According to ML-DFT-r2SCAN, monoclinic Zn3CuSn (C2/c) has an imaginary dielectric function ε2 (interband only) at 1.5 eV of 44.7.
According to ML-DFT-r2SCAN, cubic ScRhCuAl (F-43m) has an imaginary dielectric function ε2 (interband only) at 1.5 eV of 10.0.
At the ML-DFT-r2SCAN level, hexagonal HfPdSc (P-6m2) shows an imaginary dielectric function ε2 (interband only) at 1.5 eV of 25.3.
According to ML-DFT-r2SCAN, cubic BaCoGa3 (Pm-3m) has an imaginary dielectric function ε2 (interband only) at 1.5 eV of 21.5.
At the ML-DFT-r2SCAN level, monoclinic Y2Pd3Cu4 (C2/m) shows an imaginary dielectric function ε2 (interband only) at 1.5 eV of 17.4.
According to ML-DFT-r2SCAN, hexagonal Cd4Cu2ZnSi (P-6m2) has an imaginary dielectric function ε2 (interband only) at 1.5 eV of 34.8.
At the ML-DFT-r2SCAN level, tetragonal TaW6Pt (P4/nmm) shows an imaginary dielectric function ε2 (interband only) at 1.5 eV of 38.6.
According to ML-DFT-r2SCAN, Ru3InSb2 (Cmcm) has an imaginary dielectric function ε2 (interband only) at 1.5 eV of 19.8.
At the ML-DFT-r2SCAN level, orthorhombic TaVMn2 (Pmmn) shows an imaginary dielectric function ε2 (interband only) at 1.5 eV of 31.0.
At the ML-DFT-r2SCAN level, trigonal BiNi2 (P-3m1) shows an imaginary dielectric function ε2 (interband only) at 1.5 eV of 24.7.
At the ML-DFT-r2SCAN level, BaCo2Zn2 (I4/mmm) shows an imaginary dielectric function ε2 (interband only) at 1.5 eV of 24.0.
According to ML-DFT-r2SCAN, Sr2MgAg4Al3 (P-4m2) has an imaginary dielectric function ε2 (interband only) at 1.5 eV of 17.1.